README: all listed values are machine-learned estimates of what the stated method would give and should not be cited as calculations or measurements. Some random noise has been added.

Turning to interstitial Zr in the interfacial region of Ir2Si/SiGe(110) (remark: an idealized interface), the estimated r2SCAN bulk-to-interface transfer energy (dopant energy at the best interface site minus that in the semiconductor) amounts to -1.9 eV.
Our estimated r2SCAN estimate of the impurity-modified work of separation for the Ir(111)-on-KCl(001) (rock salt structure) interface carrying a sheet density of 3.1e14 S atoms per cm² (remark: not checked against measurements) is 0.0 J/m².
Going by estimated r2SCAN, the film-substrate work of separation (including relaxation, with the impurity remaining on the surface where it is more stable) for an interface holding 2.6 atoms/nm² of Cl between Mg(0001) and CaF2(111) (fluorite structure) (remark: not checked against measurements) should be about 0.1 J/m².
The estimated HSE06 binding energy (separated minus paired, all defects neutral) for a complex of the W-on-Ge substitution and a single Nb interstitial at nearest-neighbour separation in SiGe is 2.0 eV.
The entry for Ru substituting for Si next to one Sc atom in an interstitial position in silicon records the estimated HSE06 binding energy (drop in energy from two distant neutral defects to one neutral pair) as about 1.82 eV.
In the case of a vacancy decorated with one C and one Al on adjacent substitutional sites in silicon, the vacancy-dopant cluster binding energy (amount by which the neutral cluster lies below all its isolated neutral parts) from estimated HSE06 is about 1.7 eV.
Next is the nearest-neighbour configuration of H substituting for O and Sn substituting for Al in α-Al2O3, where estimated HSE06 puts the defect-pair binding energy (all species neutral, positive for attraction) at about 3.8 eV.
Estimated HSE06 | a complex of the Zn interstitial and the Co-on-Si substitution at nearest-neighbour separation in SiGe, ordered as zinc blende (the real alloy is random) | pair binding strength (energy by which the neutral pair lies below its separate neutral constituents) | about 2.7 eV
For the relaxed separation work (lower of the values for leaving the impurity on the film or on the substrate) of the Au(001)/IrO2(100) (rutile structure) stack with 10.6 atoms/nm² of O between the layers (remark: not checked against measurements), estimated r2SCAN yields 1.25 J/m2.
Within estimated r2SCAN, the energy of segregation (dopant at the optimal interface site minus dopant in the semiconductor) for an interface between amorphous AlO1.29N0.14 and Si(001) containing P on a host lattice site (remark: an idealized interface; a learned potential made the glass) comes to about 0.15 eV.
For the segregation energy of S at a site normally held by Si at an interface site in the amorphous HfSiO4/Si(001) stack (remark: an idealized interface; a learned potential made the glass), estimated r2SCAN yields about -0.67 eV.
